Machine-learning estimates, not calculations

Compound, Theory, Remark, Ideal work of separation (W_sep) [J m⁻²]
bcc K(110)/cubic GeTe(100), ML-estimated r2SCAN+rVV10, this method failed a lab check: work of separation, 0.7
Fm-3m Yb(100) on Im-3m Mo(100), ML-estimated r2SCAN+rVV10, -, 2.4
fcc Co(100)/orthorhombic CoAsS(010), ML-estimated r2SCAN+rVV10, this method failed a lab check: work of separation, 2.5
trigonal Ta2C(01-11)/monoclinic Ni5Ge3(110), ML-estimated r2SCAN+rVV10, -, 3.6
Fm-3m ThO2(111) on F-43m GaAs(111)B, ML-estimated r2SCAN+rVV10, -, 1
trigonal SrMg2N2(10-11)/orthorhombic PbO(100), ML-estimated r2SCAN+rVV10, -, 0.4
orthorhombic RuSb2(110)/cubic AgCl(110), ML-estimated r2SCAN+rVV10, -, 0.9
rhombohedral Ni3S2(10-11)/orthorhombic YSi(010), ML-estimated r2SCAN+rVV10, -, 2.1
P4/nmm SnO(001) on Fm-3m LaP(100), ML-estimated r2SCAN+rVV10, -, 0.5
P6222 NbGe2(0001) on P63/mmc Os(0001), ML-estimated r2SCAN+rVV10, -, 4.4
zinc-blende ZnTe(110)/hexagonal SrCuAs(10-10), ML-estimated r2SCAN+rVV10, -, 0.5
hexagonal Pt2Si3(0001)/hexagonal BN(0001), ML-estimated r2SCAN+rVV10, this method failed a lab check: work of separation, 0.5
P4/mbm Hf3Si2(100) on Ibam Ba2ZnSb2(010), ML-estimated r2SCAN+rVV10, this method failed a lab check: work of separation, 1.6
hexagonal CaAgAs(10-10)/trigonal SrZn2As2(0001), ML-estimated r2SCAN+rVV10, -, 1.5
Pa-3 PdAs2(111) on Im-3m Fe(111), ML-estimated r2SCAN+rVV10, -, 3.9
hexagonal MoTe2(0001)/rhombohedral Sb2Te2Se(0001), ML-estimated r2SCAN+rVV10, -, 0.3